Estimates for ideal, clean interfaces

1. Pm-3m HfIr3(100) on I4/mmm Gd2BiO2(001): ML-predicted r2SCAN+rVV10 interfacial work of separation 4.17 J/m^2
2. Sr(001) on SrVO3(110) (cubic perovskite structure): ML-predicted r2SCAN+rVV10 (remark: this method has passed no lab check, and failed one on pairs that react) interfacial work of separation 1.61 J/m^2
3. Fm-3m lead selenide (110) covered by Cmce gallium(111): ML-predicted r2SCAN+rVV10 (remark: this method failed a lab check: work of separation) interfacial work of separation 0.93 J/m^2
4. Pm-3n tungsten(110) covered by Pnma dicobalt silicide (001): ML-predicted r2SCAN+rVV10 interfacial work of separation 5.27 J/m^2